{"formula": "GeO2(0001) (quartz structure)–Cr(110) interface", "xc": "ML-r2SCAN+rVV10 with HSE06 band edges", "Ec − EF at the interface [eV]": 0.93}
{"formula": "amorphous Si0.3Ge0.7O2 deposited on InSb", "xc": "ML-r2SCAN with hybrid band edges", "remark": "a learned potential made the glass; this method failed a lab check", "conduction band offset Ec(insulator) − Ec(semiconductor) [eV]": 2.75}
{"formula": "orthorhombic CaBr2(010) covered by orthorhombic MoO3(100)", "xc": "ML-r2SCAN+rVV10 with HSE06 band edges", "valence band offset Ev(film) − Ev(substrate) [eV]": -1.89}
{"formula": "LuKCs2H6", "sg": "Fm-3m, No. 225", "xc": "ML-HSE06", "estimated E_gap [eV]": 4.05}